Machine-learning estimates, not calculations

crystal & method & interfacial work of separation [J/m2] \\
\hline
I4$_{1}$/amd Sn(100) on top of Fm-3m Ni(110) & ML-estimated r2SCAN+rVV10 & 3.22 \\
Im-3m Nb(100) on top of Fd-3m Pd$_{13}$Te$_{3}$(100) & ML-estimated r2SCAN+rVV10 & 5.1 \\